Task: estimate the ML-hybrid DFT (HSE06) result for the (1 1 0) facet of MgSe in #216 (from the bulk band edges).
Answer: ionization energy 6.9 eV

Task: estimate the ML-hybrid DFT (HSE06) result for the (1 2 2) facet of YTaIr2Sb2 in #25 (from the bulk band edges).
Answer: ionization energy 4.3 eV

Task: estimate the ML-DFT (r2SCAN) result for the (0 1 0) facet of K2MgCl3F in #71 (from the bulk band edges).
Answer: ionization energy 7.1 eV

Task: estimate the ML-hybrid DFT (HSE06) result for the (0 1 0) facet of Ba3LaZn6P11 in #34 (from the bulk band edges).
Answer: ionization energy 4.0 eV

Q: What does ML-hybrid DFT (HSE06) give for the (01-12) surface of MgThGe3O9 in R-3 (from the bulk band edges)?
A: The ionization energy is 8.3 eV.

Q: What does ML-r2SCAN+rVV10 give for the (1 0 0) facet of Ba4Sb3O10 in #8 (from the bulk band edges)?
A: The ionization energy is 3.4 eV.

Task: estimate the ML-hybrid DFT (HSE06) result for the (11-20) facet of ordered SnTe0.25Se0.75 in #160 (from the bulk band edges).
Answer: ionization energy 4.3 eV

Q: What does ML-hybrid DFT (HSE06) give for the (211) surface of Cu2NiMn3O8 in P4332 (from the bulk band edges)?
A: The ionization energy is 5.8 eV.

Q: What does ML-r2SCAN+U give for the (120) surface of Ni3OF5 in Pmn21 (from the bulk band edges)?
A: The ionization energy is 7.0 eV.

Q: What does ML-hybrid DFT (HSE06) give for the (0 1 0) facet of Ba3As4 in #43 (from the bulk band edges)?
A: The ionization energy is 3.4 eV.

Q: What does ML-DFT (r2SCAN) give for the (1 1 0) facet of Sr2ZnWO6 in #225 (from the bulk band edges)?
A: The ionization energy is 6.5 eV.

Task: estimate the ML-hybrid DFT (HSE06) result for the (3 0 1) facet of CaCN2 in #4 (from the bulk band edges).
Answer: ionization energy 5.5 eV

Q: What does ML-DFT (r2SCAN) give for the (10-1) surface of MgLaAl3O7 in P21 (from the bulk band edges)?
A: The ionization energy is 7.2 eV.

Q: What does ML-DFT (r2SCAN) give for the (10-12) facet of Mg2MnF6 in #162 (from the bulk band edges)?
A: The ionization energy is 7.3 eV.

Task: estimate the ML-hybrid DFT (HSE06) result for the (10-1) surface of Zr2SiO6 in P21/c (from the bulk band edges).
Answer: ionization energy 8.1 eV

Q: What does ML-DFT (r2SCAN) give for the (1 0 0) facet of K9Na3Se3OF4 in #11 (from the bulk band edges)?
A: The ionization energy is 2.5 eV.